Surrogate-model predictions for known or invented materials.

* Tl₄BAs₃O₁₀ in P-1, #2, (001) facet, from the bulk band edges: ML-r²SCAN+rVV10 IP 5.62 eV
* SrGa₂MoSe₅S in Cccm, #66: ML-r²SCAN+rVV10 (remark: without LO-TO splitting) highest phonon wavenumber at q = 0 (without LO–TO splitting) 370 cm^-1
* Cd2CuAs3Pt15 in C2/m, (001) surface: ML-r2SCAN meta-GGA workfunction 5.07 eV
* glassy Pb₀.₇₂Si₀.₂₈Ox: ML-r²SCAN with HSE06's shift (remark: a learned potential made the glass; this method failed a lab check) predicted optical band gap (Tauc) 3.25 eV
* RbCoMnCl₅ in C222₁, #20: ML-r²SCAN+U+rVV10 E_form -1.57 eV per atom
* Sc₂Cu₂Ag in P4/mbm, #127: ML-r2SCAN meta-GGA predicted E_g 0.00 eV
* BaVNi₄Sb₁₄ in Im-3, #204: ML-r2SCAN meta-GGA G 44.3 GPa
* LaGa0.75Sc0.25O3/SrZr0.25Sn0.75O3 on PbSn0.75Ti0.25O3(001): an ML model of a dielectric-dependent hybrid with spin–orbit coupling (remark: this method failed a lab check) conduction band discontinuity ΔE_c (positive if higher in SrZr₀.₂₅Sn₀.₇₅O₃) -1.44 eV
* Rb₄Sr₂Y₂SiCl₂O₈ in Cmcm, #63, point defect V_{Sr}, at the chemical potential limit most favorable to the defect: ML-r²SCAN with HSE06 band edges (remark: further charges may be stable) formation energy ΔE_f with the Fermi level at the center of the bandgap 0.56 eV
* glassy arsenic-antimony (40 at.% As and 60 at.% Sb): ML-HSE06 hybrid DFT (remark: a learned potential made the glass) predicted E_g excluding tail states 1.27 eV
* PbB4O7 in Pmn21, (110) surface: an ML model of the study of adsorption in HSE06+D4 (starting from r²SCAN's structures) hydrogen adsorption energy E_ads at the HSE06-D4 level 1.01 eV
* BaScSrNbO6 in Cc: ML-HSE06 hybrid DFT predicted E_g 4.31 eV